Estimates, from a fitted model

Columns: ML-estimated atomic volume [Å³]; ML-estimated formation enthalpy [eV/atom]
LiUV3O11 = 14.04 -2.62
SbPo = 33.4 -0.08
UWCu2O8 = 12.89 -2.09
Li2PaF7 = 12.04 -3.69
PuBr2 = 30.8 -1.96
ThBiTe = 30.8 -1.07
UFeAs2 = 18.17 -0.69
Rb2ThGe6O15 = 15.34 -2.29
P21/c ErH5U4SN2O7 = 12.11 -2.33
UH2TeO6 = 13.62 -1.91
UV2Pb2O10 = 14.82 -2.37
Rb2Ti3MgU8O32 = 15.34 -3.18
ThMoSi = 20.4 -0.58
K2ThF6 = 15.72 -3.86
Tl5Pa2S4Br9 = 30.9 -1.18